Estimated by a model fitted to DFT

Calculations on the Fm-3m TaN(100)/Pmmn RuB2(001) interface with estimated r2SCAN+rVV10 yield a work of separation (WoS) of 3.27 J m-2. With estimated r2SCAN+rVV10, we obtain for the P63/mmc Ti2InN(0001)/I4/mcm Mo5Si3(101) interface a work of separation (WoS) of 4.44 J m-2. Calculations on the P-31c Ti6O(0001)/Pnma PdSi(101) interface with estimated r2SCAN+rVV10 yield a work of separation (WoS) of 3.96 J m-2. With estimated r2SCAN+rVV10, we obtain for P-43m Cu3TaSe4(100) on Fd-3m Co3O4(100) a work of separation (WoS) of 1.37 J m-2. Calculations on P-62m SrP(10-10) on Cmc21 BaMgF4(010) with estimated r2SCAN+rVV10 yield a work of separation (WoS) of 0.87 J m-2. With estimated r2SCAN+rVV10, we obtain for the P21/c SrNb2O6(010)/Fm-3m PbSe(110) interface a work of separation (WoS) of 0.55 J m-2. Calculations on the R3m KBrO3(11-20)/Fd-3m Ge(100) interface with estimated r2SCAN+rVV10 yield a work of separation (WoS) of 0.93 J m-2. Calculations on P6/mmm TiB2(0001) on Pm-3m YAg(111) with estimated r2SCAN+rVV10 yield a work of separation (WoS) of 3.88 J m-2.